Learned estimates of DFT results for known or invented materials:

When TiO(BrO<sub>3</sub>)<sub>2</sub> [I2<sub>1</sub>2<sub>1</sub>2<sub>1</sub>] is calculated with ML-r²SCAN+U+rVV10, the estimated band gap is 2.65 eV.